Machine-learning estimates, not calculations

Crystal & Method & Remark & Ideal work of separation [J/m^2] \\
\hline
Au(001) on MgF$_2$(101) (rutile type) & ML-estimated r²SCAN+rVV10 & this method failed a lab check: a work of adhesion's change between two substrates & 0.47 \\
Sn(100) [I4$_1$/amd]/Y$_2$Ge$_2$O$_7$(001) [P4$_3$2$_1$2] stack & ML-estimated r²SCAN+rVV10 & this method failed a lab check: work of separation & 0.7 \\
Hf(10$\bar{1}$1) [P6$_3$/mmc]/ZnSnSb$_2$(100) [I$\bar{4}$2d] stack & ML-estimated r²SCAN+rVV10 & this method failed a lab check: work of separation & 2.28 \\
LiO(0001) [P6$_3$/mmc]/SrAl$_4$O$_7$(100) [C2/c] stack & ML-estimated r²SCAN+rVV10 & - & 1.02 \\
Ce(111) on W$_2$C(111) (ζ-Fe2N type) & ML-estimated r²SCAN+rVV10 & this method has passed no lab check, and failed one on pairs that react & 3.69 \\
TiSe(10$\bar{1}$0) [P6$_3$/mmc]/ThN(111) [Fm$\bar{3}$m] stack & ML-estimated r²SCAN+rVV10 & - & 2.05 \\
Pm-3m RuAl(100) on Imm2 Cu2GeTe3(010) & ML-estimated r²SCAN+rVV10 & - & 2.97 \\
P63/mmc AuSn(0001) on P63/m Si3N4(10-10) & ML-estimated r²SCAN+rVV10 & this method failed a lab check: work of separation & 1.81 \\